Task: estimate the ML-DFT-r2SCAN result for Ag2 Ba6 O1 (P312, #149).
Answer: formation enthalpy -0.65 eV atom⁻¹

Task: estimate the ML-DFT-r2SCAN result for the (201) surface plane of Co1 Hf1 Ta1 (P4/mbm, #127).
Answer: electron work function 4.08 eV

Q: What does ML-DFT-r2SCAN give for the F-terminated diamond (100)/VRh3 interface?
A: The interface energy per unit area is -1.68 J/m^2.

Task: estimate the ML-r²SCAN+rVV10 result for a-Ga21As16Ge7Se56 (remark: a learned potential made the glass).
Answer: mass density 4.60 g cm⁻³

Q: What does ML-r²SCAN with HSE06's shift give for a-Ga39Ge16Te45 (remark: a learned potential made the glass; this method failed a lab check)?
A: The predicted E_Tauc is 0.83 eV.

Q: What does ML-DFT-r2SCAN give for ScNi on Ge(110)?
A: The interface energy per unit area is -0.66 J/m^2.

Task: estimate the ML-r²SCAN+rVV10 with HSE06 band edges result for the SrTiO3 (100)/TlTbSe2 (0001) [R-3m] heterojunction (remark: 4f levels left out).
Answer: valence band lineup (SrTiO3 measured from TlTbSe2) -2.94 eV

Q: What does ML-HSE06+SOC give for the junction between GaSb0.875As0.125 and Al0.9375In0.0625As grown on GaAs(001) (remark: this method failed a lab check)?
A: The conduction band lineup (In0.0625Al0.9375As measured from GaAs0.125Sb0.875) is -0.06 eV.

Q: What does ML-DFT-r2SCAN give for amorphous 45.6Al2O3–40SiO2–14.4P2O5 (mol%) (remark: a learned potential made the glass)?
A: The static relative permittivity ε_r is 5.69.

Q: What does ML-HSE06+SOC give for the junction between In0.5625Al0.4375As0.5625P0.4375 and Al0.0625Ga0.9375As0.0625Sb0.9375 grown on InP(001) (remark: this method failed a lab check)?
A: The conduction band lineup (Al0.0625Ga0.9375As0.0625Sb0.9375 measured from In0.5625Al0.4375As0.5625P0.4375) is 0.25 eV.

Q: What does ML-r²SCAN+rVV10 with HSE06 band edges give for antisite Te on the S sublattice in ordered MgTe0.5S0.5 (I-42d, #122) (in the growth environment that most promotes this defect) (remark: further charges may be stable)?
A: The ΔH_f (E_F = E_VBM + E_g/2) is 0.04 eV.

Task: estimate the ML-r²SCAN+rVV10 result for RbI (100) deposited on Na3AgO2 (110) (remark: this method failed a lab check).
Answer: work of separation per unit area 0.41 J/m^2

Q: What does ML-DFT-r2SCAN give for amorphous 50.8MgO–32.8SiO2–5.8La2O3–10.6CaO (mol%) (remark: a learned potential made the glass)?
A: The static relative permittivity ε_r is 10.5.

Q: What does ML-DFT-r2SCAN give for B3 Fe2 Mo1 Ni4 Ta1 (Pm, #6)?
A: The bulk modulus B is 251 GPa.

Q: What does ML-DFT-r2SCAN give for Ga1 Mg2 N3 Sr1 (Pnnm, #58)?
A: The electronic contribution to the dielectric constant from r2SCAN is 5.40.

Task: estimate the ML-DFT-r2SCAN result for As4 Pd3 Ti3 Zn1 (Pm, #6).
Answer: shear modulus G 48.4 GPa

Q: What does ML-DFT-r2SCAN give for NbSn2 on AlN(0001)?
A: The interface energy per unit area is 2.03 J/m^2.

Task: estimate the ML-DFT-r2SCAN result for O7 Rb6 Si2 (P21/c, #14).
Answer: shear modulus G 17.6 GPa

Q: What does ML-DFT-r2SCAN give for Li5 O5 Sb1 (I-42m, #121) (300 K)?
A: The lattice thermal conductivity without isotope scattering is 7.1 W/m·K.

Q: What does ML-r²SCAN+rVV10 with HSE06 band edges give for the monoclinic BiVO4 (11-1)/tetragonal BaTiO3 (100) heterojunction?
A: The valence band lineup (BiVO4 measured from BaTiO3) is 0.40 eV.

Task: estimate the ML-DFT-r2SCAN result for Ba1 La2 O5 Zn1 (Cmm2, #35).
Answer: ε_s 27.8

Q: What does ML-DFT-r2SCAN give for the (001) surface plane of Mn1 O6 Sr2 Ta1 (I4/m, #87)?
A: The surface energy is 1.26 J/m^2.

Q: What does ML-DFT-r2SCAN give for Al3 Ca7 (Im-3m, #229)?
A: The ħω_p is 2.25 eV.

Task: estimate the ML-r²SCAN+rVV10 with HSE06 band edges result for an O-on-Bi substitution in Be2 Bi1 F1 (P21/c, #14) (remark: further charges may be stable).
Answer: donor level (+/0) above E_v 0.77 eV